Machine-learning estimates, not calculations

estimated r2SCAN+rVV10 predicts that a film of Fm-3m Pd(111) on Fd-3m Ge(111) (remark: this method failed a lab check: work of separation) has a work of separation per unit area of 3.11 J/m^2. estimated r2SCAN+rVV10 predicts that a film of P4/mmm NbIr(100) on C2/m Ni3Sn4(001) has a work of separation per unit area of 3.82 J/m^2. estimated r2SCAN+rVV10 predicts that P63/mmc MnTe(0001) on P4/nmm LaOF(101) has a work of separation per unit area of 0.51 J/m^2. estimated r2SCAN+rVV10 predicts that Fm-3m InTe(100) on Pnma BaCl2(100) (remark: this method failed a lab check: work of separation) has a work of separation per unit area of 0.26 J/m^2. estimated r2SCAN+rVV10 predicts that a film of P4/mmm MnPd(110) on Cmcm Ta3N5(001) (remark: this method failed a lab check: work of separation) has a work of separation per unit area of 2.2 J/m^2. estimated r2SCAN+rVV10 gives a film of I4/mmm In(101) on I-42m Zr3GeO8(101) (remark: this method failed a lab check: work of separation) a work of separation per unit area of 1 J/m^2. estimated r2SCAN+rVV10 gives a film of P6322 Ni3N(10-11) on R3m GeTe(11-20) (remark: this method failed a lab check: work of separation) a work of separation per unit area of 2.67 J/m^2. estimated r2SCAN+rVV10 predicts that Ir(001) deposited on KCl(001) (remark: this method failed a lab check: a work of adhesion's change between two substrates) has an interface separation energy of 0.51 J/m^2. estimated r2SCAN+rVV10 predicts that a film of F-43m ZnS(110) on Pnnm FeAs2(010) has a work of separation per unit area of 1.1 J/m^2. estimated r2SCAN+rVV10 gives Nb(110) on CaO(110) (rock salt structure) (remark: this method failed a lab check: a work of adhesion's change between two substrates) an interface separation energy of 1.79 J/m^2. estimated r2SCAN+rVV10 gives a film of P-6m2 TaN(11-20) on Pca21 ZrO2(210) (remark: this method failed a lab check: work of separation) a work of separation per unit area of 2.33 J/m^2. estimated r2SCAN+rVV10 gives a film of C2/m NbTe2(20-1) on P63/mmc GaS(0001) (remark: this method failed a lab check: work of separation) a work of separation per unit area of 0.28 J/m^2. estimated r2SCAN+rVV10 predicts that a film of Fm-3m ThSe(100) on Fm-3m MgO(100) (remark: this method failed a lab check: work of separation) has a work of separation per unit area of 0.39 J/m^2. estimated r2SCAN+rVV10 gives a film of P42/nmc HfO2(101) on Pmn21 Cu2ZnSiS4(010) a work of separation per unit area of 0.82 J/m^2. estimated r2SCAN+rVV10 gives Pnma PtGe(001) on P-4m2 AlGaAs2(100) [zincblende (110)] (remark: this method failed a lab check: work of separation) a work of separation per unit area of 1.27 J/m^2. estimated r2SCAN+rVV10 predicts that a film of P63/mmc AlTi4N3(0001) on C2/m Ga4GeO8(001) (remark: this method failed a lab check: work of separation) has a work of separation per unit area of 4.17 J/m^2. estimated r2SCAN+rVV10 predicts that P63/mmc Ru(0001) on Cmmm Ta5B6(010) has a work of separation per unit area of 6.61 J/m^2. estimated r2SCAN+rVV10 predicts that Ga(010) deposited on Mo-terminated Mo3Si(110) (remark: this method has passed no lab check, and failed one on pairs that react) has an interface separation energy of 4.3 J/m^2. estimated r2SCAN+rVV10 gives a film of Fm-3m Pt(111) on Pm-3m FeCo(110) a work of separation per unit area of 4.72 J/m^2. estimated r2SCAN+rVV10 predicts that P63/mmc RhTe(10-10) on I4/mmm Sr2ZnN2(001) (remark: this method failed a lab check: work of separation) has a work of separation per unit area of 0.61 J/m^2. estimated r2SCAN+rVV10 predicts that a film of P42/mnm IrO2(101) on P63mc CuI(10-10) (remark: this method failed a lab check: work of separation) has a work of separation per unit area of 0.75 J/m^2. estimated r2SCAN+rVV10 predicts that Ba(110) deposited on Ta-terminated ε-TaN-type TaN(0001) (remark: this method has passed no lab check, and failed one on pairs that react) has an interface separation energy of 2.62 J/m^2. estimated r2SCAN+rVV10 predicts that Pmmn RuB2(110) on Fm-3m Na2O(110) (remark: this method failed a lab check: work of separation) has a work of separation per unit area of 2.48 J/m^2. estimated r2SCAN+rVV10 predicts that a film of I-43d Y2C3(110) on Pm-3m BaSnO3(110) (remark: this method failed a lab check: work of separation) has a work of separation per unit area of 3.32 J/m^2.